| Formula | Symmetry | Case | Theory | γ_surf [J m⁻²] |
|---|---|---|---|---|
| Sn2Pd2Ag | Fdd2 | (110)-oriented surface | ML-r2SCAN | 0.82 |